Estimated by a model fitted to DFT

K3OI(100)/TlErS2(0001)
functional: estimated r2SCAN+rVV10
work of separation: 0.53 J/m²

Fm-3m Rb2O(100) on R-3m NaHF2(01-12)
functional: estimated r2SCAN+rVV10
work of separation: 0.22 J/m²

Cmcm ScSi(010) on I41md NbAs(001)
functional: estimated r2SCAN+rVV10
work of separation: 3.04 J/m²

P6/mmm NbAu2(10-10) on P42/nmc HfO2(001)
functional: estimated r2SCAN+rVV10
remark: this method failed a lab check: work of separation
work of separation: 2.2 J/m²